# Machine-learning estimates for real and hypothetical materials

AlBO3(1 1 0) (Cmcm, no. 63) by ML-DFT (r2SCAN) → ionisation energy 7.4 eV
RbPrSe2 (10-11) on MgGeN2 (010) by ML-r2SCAN+rVV10 with HSE06 band edges (remark: 4f levels left out) → valence band lineup (RbPrSe2 measured from MgGeN2) 0.9 eV